Surrogate-model predictions

[estimated r²SCAN+rVV10] film of HfSiS(001) on Ta3Al2C(100): work of separation = 1.7 J/m²
[estimated r²SCAN+rVV10] I4/mcm Cr5B3(112) on P-6m2 MoP(10-10): work of separation = 4.1 J/m²
[estimated r²SCAN+rVV10] film of HfSiO4(110) on NdBO3(011): work of separation = 1.1 J/m²
[estimated r²SCAN+rVV10] R-3m Bi(0001) on P-3m1 La2O3(0001) (remark: this method failed a lab check: work of separation): work of separation = 0.3 J/m²
[estimated r²SCAN+rVV10] TiAl-terminated Ti3AlC(001)/Au(001) interface (remark: this method has passed no lab check, and failed one on pairs that react): work of separation = 3.2 J/m²
[estimated r²SCAN+rVV10] Fm-3m HfC(100) on P63/mmc PtSn(10-10): work of separation = 1.7 J/m²
[estimated r²SCAN+rVV10] film of YOF(0001) on Ag3PS4(010): work of separation = 0.4 J/m²
[estimated r²SCAN+rVV10] IrO2(110)/Y(0001) interface (remark: this method has passed no lab check, and failed one on pairs that react): work of separation = 5.9 J/m²